{"compound": "Sc3ZnIn2", "space_group": "P4/mmm", "method": "ML-PBEsol", "electrical resistivity at 300 K [micro-ohm cm]": 29}